Surrogate-model predictions

{"compound": "Cu2ZnSnS4(100) (I-4)/BiO2(100) (C2/c)", "method": "ML-estimated r2SCAN+rVV10", "W_sep [J/m^2]": 0.28}